{"formula": "amorphous Hf46Si43Al11 oxynitride with 5% N", "xc": "ML-r2SCAN meta-GGA", "remark": "a learned potential made the glass", "DC dielectric constant": 10}
{"formula": "CsPd2Bi2", "sg": "C2/m", "case": "(100) surface", "xc": "an ML model of the study of adsorption in HSE06+D4 (starting from r2SCAN+rVV10's structures)", "hydrogen adsorption energy E_ads at the HSE06-D4 level [eV]": 0.2}
{"formula": "Nb₂Se", "sg": "C2/m", "xc": "ML-r2SCAN meta-GGA", "B0 [GPa]": 124}
{"formula": "HfFe2O6", "sg": "Pbcn", "xc": "ML-HSEsol", "predicted energy gap [eV]": 1.7}
{"formula": "Ti₃Pd/SiO₂ gate stack", "xc": "ML-r2SCAN meta-GGA", "remark": "a learned potential made the glass; this method failed a lab check", "metal gate effective work function [eV]": 3.9}
{"formula": "Ca4Sc2Al6Ga9Pt4", "sg": "P-3m1", "case": "(10-10) surface", "xc": "ML-r2SCAN meta-GGA", "workfunction [eV]": 3.7}
{"formula": "MgCu2 on diamond(001)", "xc": "ML-r2SCAN with HSE06 band edges", "remark": "this method failed a lab check", "Schottky barrier to the conduction band [eV]": 4.5}
{"formula": "BaHfO₉Si₃", "sg": "P6̄c2", "case": "(0001) surface, from the bulk band edges", "xc": "ML-r2SCAN meta-GGA", "E_vac − E_VBM [eV]": 3.8}